Calculated results with some random noise added

approximate HSE06 run on monoclinic HfO2, F on O's site next to S on O's site (remark: F_O–S_O(+5) may not be converged; a level of F_O–S_O may be missing) finished: ε(+5/+3) referenced to the valence band edge = 0.96 eV
approximate HSE06 run on α-Al2O3, complex of zirconium substituting for aluminum and zirconium in place of one aluminum atom finished: ε(0/-1) − E_V = 6.5 eV
approximate HSE06 run on HfZrO4 in Pc, carbon in place of one oxygen atom paired with scandium in place of one hafnium atom, an ordered alloy finished: transition level for +1/-1 relative to the VBM = 3.34 eV
approximate HSE06 run on 4H-SiC, H_i interstitial beside a vacant Si site (remark: v_Si–H_i can rearrange into a lower defect) finished: transition level above valence band (0/-1) = 1.02 eV
approximate r2SCAN run on Si2N2O in Cmc21, Hf(i)^+2, orthorhombic, unpaired electrons: 2 finished: rate-limiting migration barrier (along [0 0 1]) = 0.99 eV
approximate HSE06 run on monoclinic Ga2O3, Fe_Ga substitutional defect and substitutional Li on the Ga site on neighbouring sites finished: ε(+1/0) measured down from the conduction band edge = 3.09 eV
approximate r2SCAN run on Ru, Cr(Ru) diffusing via V(Ru), hcp finished: hopping barrier for long-range diffusion (in all three dimensions) = 1.98 eV
approximate HSE06 run on silicon, Au on Si's site next to interstitial Fe (remark: at or just beyond a band edge in HSE06) finished: transition level above valence band (+2/+1) = 0.07 eV
approximate r2SCAN run on ZrO2, F interstitial in charge state -1, tetragonal (remark: With this defect the whole of the smaller supercell can distort from the tetragonal structure, and fall in r2SCAN by 0.4 eV) finished: migration barrier (in all three dimensions) = 1.49 eV
approximate HSE06 run on bixbyite In2O3, complex of a vacant O site and a H_i interstitial finished: fixed-charge binding energy (q = +3) = -0.74 eV
approximate HSE06 run on low quartz (SiO2), F interstitial (remark: F_i(+1) can rearrange into a lower defect; F_i can rearrange into a lower defect) finished: location of ε(+1/0) above the valence band edge = 0.92 eV
approximate r2SCAN run on GaSb in F-43m, vacancy-mediated aluminum diffusion, zinc-blende, on Ga's site, paired with a vacancy of Ga, charge -3 finished: migration barrier (in all three dimensions) = 1.94 eV
approximate HSE06 run on rutile TiO2, Mg_Ti bound to a nearest-neighbour Ti vacancy [-6] (remark: 1 of the search's elastic bands or relaxations gave no result, which could hide a lower path; The guest and the vacancy have formal charges of one sign, so they may repel, and be kept together only by the definition) finished: kinetic barrier to long-range diffusion (in all three dimensions) = 1.73 eV
approximate HSE06 run on cubic BAs in F-43m, C_As-C_As complex finished: neutral-state association energy = 0.29 eV
approximate r2SCAN run on SnO2 in P42/mnm, interstitial Fe with charge +2, rutile, unpaired electrons: 4 (remark: In r2SCAN, at the highest saddle, a mostly filled level lies 0.29 eV above the host's conduction edge, so with that method's gap the defect may not hold this charge there) finished: rate-limiting migration barrier (along [0 0 1]) = 0.06 eV
approximate HSE06 run on wurtzite GaN in P63mc, Sc atom occupying a Ga site next to a V_N vacancy finished: defect-pair binding energy for Sc_Ga(0) + v_N(+1) → Sc_Ga–v_N(+1) = 0.24 eV